C17H38As4O3 (P1) by ML-HSE06 → predicted Eg^SOC 4.77 eV
CaCeAlGeO6 (R3) by ML-GW (G₀W₀@r2SCAN) → predicted Eg^SOC 3.21 eV
Cu4MgO3 (P-4m2) by ML-HSE06 → predicted Eg^SOC 1.62 eV
YPd (P63/mmc) by ML-HSE06 → predicted Eg^SOC 0.00 eV
Pb2I3Br (P63mc) by ML-r2SCAN+rVV10 → predicted Eg^SOC 1.83 eV
Ti3Hg2Se2S3 (Cmme) by ML-r2SCAN+rVV10 → predicted Eg^SOC 0.01 eV
K2US2Se (C2/m) by ML-r2SCAN+rVV10 → predicted Eg^SOC 0.41 eV
Cs14Ta7Bi7Sb (Amm2) by ML-r2SCAN+rVV10 → predicted Eg^SOC 0.07 eV
K2BaSnBi2 (Pmc21) by ML-r2SCAN+rVV10 → predicted Eg^SOC 0.04 eV
CaZn2F6 (C2/c) by ML-HSE06 → predicted Eg^SOC 6.90 eV
Sr2LuSbS6 (R-3) by ML-r²SCAN → predicted Eg^SOC 1.17 eV
Ba2ZrNpS6 (P21/c) by ML-r2SCAN+rVV10 → predicted Eg^SOC 1.10 eV
Al4HfCSe6 (F-43m) by ML-HSE06 → predicted Eg^SOC 1.68 eV
LiSb2O5 (P21/c) by ML-r2SCANh → predicted Eg^SOC 2.39 eV
LiGaS2 (Pca21) by ML-r²SCAN → predicted Eg^SOC 3.56 eV
Gd4Cu2IrOsO16 (P2/m) by ML-HSE06 → predicted Eg^SOC 1.11 eV